Neural-network predictions.

Calculations on Ag10Sn4BW [R3m] with ML-r²SCAN yield a bulk elastic modulus of 91 GPa.
With ML-r²SCAN, we obtain for AsHg₂In₃Te₈ [#125] a bulk elastic modulus of 22.2 GPa.
With ML-r2SCAN+rVV10, we obtain for KLa₃Nb₂O₁₃Sr₆ [#9] a bulk elastic modulus of 105 GPa.
With ML-r2SCAN+rVV10, we obtain for K2Y3TlTe6 [P63/mmc] a bulk elastic modulus of 32.6 GPa.
Calculations on Hf18Mg8CoIr [P63/mmc] with ML-r²SCAN yield a bulk elastic modulus of 93 GPa.
With ML-r²SCAN, we obtain for Ca₃Cu₂Mg₇ [#166] a bulk elastic modulus of 37.2 GPa.
Calculations on CoGa₃Y₈ [#186] with ML-r²SCAN yield a bulk elastic modulus of 57 GPa.
With ML-r²SCAN, we obtain for La₃Ni₄Sr₄Ti [#223] a bulk elastic modulus of 32.7 GPa.
Calculations on AlTiSe3 [P212121] with ML-r2SCAN+U yield a bulk elastic modulus of 46.5 GPa.
Calculations on Hg₂SrTe [#139] with ML-r2SCAN+rVV10 yield a bulk elastic modulus of 32.0 GPa.
With ML-r²SCAN, we obtain for Cu₄Pb [#65] a bulk elastic modulus of 93 GPa.
With ML-r²SCAN, we obtain for B₂Pd₇Sr₃ [#166] a bulk elastic modulus of 101 GPa.